Surrogate-model predictions for possibly hypothetical materials (not simulated directly).

Calculations on trigonal Mg$_{2}$N$_{2}$Nb (P$\bar{3}$m1, No. 164) with ML-DFT (r2SCAN) yield a volume-specific absorption cross-section σ$_{abs}$/V of a small sphere in H₂O (400–700 nm) of 25.9 μm²/μm³.
With ML-DFT (r2SCAN), we obtain for Au3HfCo8 (P3m1) a volume-specific absorption cross-section σ$_{abs}$/V of a small sphere in H₂O (400–700 nm) of 14.2 μm²/μm³.
With ML-DFT (r2SCAN), we obtain for orthorhombic INi$_{2}$Si (Pmmn, No. 59) a volume-specific absorption cross-section σ$_{abs}$/V of a small sphere in H₂O (400–700 nm) of 21.1 μm²/μm³.
With ML-DFT (r2SCAN), we obtain for orthorhombic CaOsZr (Pnma, No. 62) a volume-specific absorption cross-section σ$_{abs}$/V of a small sphere in H₂O (400–700 nm) of 13.1 μm²/μm³.
Calculations on tetragonal Cu$_{2}$Ga$_{2}$LaY (I$\bar{4}$2m, No. 121) with ML-DFT (r2SCAN) yield a volume-specific absorption cross-section σ$_{abs}$/V of a small sphere in H₂O (400–700 nm) of 24.8 μm²/μm³.
Calculations on Sc6PdNi5 (Cmmm) with ML-DFT (r2SCAN) yield a volume-specific absorption cross-section σ$_{abs}$/V of a small sphere in H₂O (400–700 nm) of 21.4 μm²/μm³.
Calculations on orthorhombic Hf$_{3}$SSi$_{2}$ (Pmmn, No. 59) with ML-DFT (r2SCAN) yield a volume-specific absorption cross-section σ$_{abs}$/V of a small sphere in H₂O (400–700 nm) of 14.1 μm²/μm³.
With ML-DFT (r2SCAN), we obtain for orthorhombic Rh$_{3}$Sr$_{2}$ (Cmce, No. 64) a volume-specific absorption cross-section σ$_{abs}$/V of a small sphere in H₂O (400–700 nm) of 16.7 μm²/μm³.